Si(001)–Ca3Au interface, with S segregated at the interface by ML-r2SCAN with HSE06 band edges (remark: this method failed a lab check) -> electron Schottky barrier 0.26 eV
Ca5Si3 on β-Ga2O3(100) by ML-r2SCAN with HSE06 band edges (remark: this method failed a lab check) -> electron Schottky barrier 0.11 eV
Ta2Si on F-terminated diamond(110) by ML-r2SCAN with HSE06 band edges (remark: this method failed a lab check) -> electron Schottky barrier 0.91 eV
β-Ga2O3(001)–Be interface by ML-r2SCAN with HSE06 band edges (remark: this method failed a lab check) -> electron Schottky barrier -0.22 eV
HfGa3 on AlN(10-10) by ML-r2SCAN with HSE06 band edges (remark: this method failed a lab check) -> electron Schottky barrier 2.33 eV
Si(001)–V3Pd interface by ML-r2SCAN with HSE06 band edges (remark: this method failed a lab check) -> electron Schottky barrier 0.48 eV
Ge(111)–Ni3B interface by ML-r2SCAN with HSE06 band edges (remark: this method failed a lab check) -> electron Schottky barrier 0.62 eV
Hf5Si3 on Si(001) by ML-r2SCAN with HSE06 band edges (remark: this method failed a lab check) -> electron Schottky barrier 0.30 eV
CdZnTe2(001)–OsO2 interface by ML-r2SCAN with HSE06 band edges (remark: this method failed a lab check) -> electron Schottky barrier 1.04 eV
GaN(000-1)–MoAl5 interface by ML-r2SCAN with HSE06 band edges (remark: this method failed a lab check) -> electron Schottky barrier 0.44 eV
AlGaAs2(001)–YAg interface by ML-r2SCAN with HSE06 band edges (remark: this method failed a lab check) -> electron Schottky barrier 0.49 eV
TiCu on InAlAs2(001) by ML-r2SCAN with HSE06 band edges (remark: this method failed a lab check) -> electron Schottky barrier 0.43 eV
CaAu5 on AlGaN2(000-1) by ML-r2SCAN with HSE06 band edges (remark: this method failed a lab check) -> electron Schottky barrier 2.05 eV
EuSi2 on InGaAs2(110) by ML-r2SCAN with HSE06 band edges (remark: this method failed a lab check) -> electron Schottky barrier -0.12 eV
β-Ga2O3(100)–BaSi interface by ML-r2SCAN with HSE06 band edges (remark: this method failed a lab check) -> electron Schottky barrier -0.02 eV
SrVO3 on InAlP2(001) by ML-r2SCAN with HSE06 band edges (remark: this method failed a lab check) -> electron Schottky barrier 1.34 eV
CdS(0001)–MoAl5 interface by ML-r2SCAN with HSE06 band edges (remark: this method failed a lab check) -> electron Schottky barrier -0.20 eV
Si(111)–Zr3In interface by ML-r2SCAN with HSE06 band edges (remark: this method failed a lab check) -> electron Schottky barrier 0.26 eV
GaN(000-1)–YPt2 interface by ML-r2SCAN with HSE06 band edges (remark: this method failed a lab check) -> electron Schottky barrier 0.34 eV
3C-SiC(001)–HfPt3 interface by ML-r2SCAN with HSE06 band edges (remark: this method failed a lab check) -> electron Schottky barrier 0.70 eV
ZnO(000-1)–Sc5Si3 interface by ML-r2SCAN with HSE06 band edges (remark: this method failed a lab check) -> electron Schottky barrier -0.02 eV
ZnO(10-10)–YB2 interface by ML-r2SCAN with HSE06 band edges (remark: this method failed a lab check) -> electron Schottky barrier -0.19 eV
4H-SiC(000-1)–TiPt8 interface by ML-r2SCAN with HSE06 band edges (remark: this method failed a lab check) -> electron Schottky barrier 1.01 eV
Pt2Ga3 on β-Ga2O3(100) by ML-r2SCAN with HSE06 band edges (remark: this method failed a lab check) -> electron Schottky barrier 0.51 eV